Estimates for ideal, clean interfaces

Cmce Ga (001)/P6₃/mmc Sr (0001) interface by ML-predicted r2SCAN+rVV10 => work of separation per unit area 2.15 J/m2
Na (110) bonded to Si-terminated caesium chloride-type RuSi (111) by ML-predicted r2SCAN+rVV10 (remark: this method has passed no lab check, and failed one on pairs that react) => interface separation energy 1.64 J/m2